Estimates for ideal, clean interfaces

1. CdZnTe2 (112) [zincblende (110)]/Nd2O2Te (103) stack: ML-estimated r2SCAN+rVV10 work of separation W_sep 0.56 J/m²